1. HgAl₂TeS₃ (space group No. 8), temperature: 300 K: ML-r2SCAN heat capacity at constant volume (Cv) 1.46 MJ/(m³ K)